Machine-learning estimates, not calculations

Within ML-r²SCAN+rVV10, R-3m Ti5Al2C3(0001) on a Cmcm ScGe(010) substrate is found to have a work of separation W_sep of 2.87 J m⁻².
Within ML-r²SCAN+rVV10, P4/mbm KAlF4(001) on P42/mnm MnF2(100) is found to have a work of separation W_sep of 0.21 J m⁻².
Fd-3m LaRu2(111) on an Immm Li2PdO2(001) substrate was studied in ML-r²SCAN+rVV10 (remark: this method failed a lab check: work of separation), where its work of separation W_sep equals 1.47 J m⁻².
Within ML-r²SCAN+rVV10, Pm-3m NdCd(111) on a Fm-3m NaCl(100) substrate (remark: this method failed a lab check: work of separation) is found to have a work of separation W_sep of 0.43 J m⁻².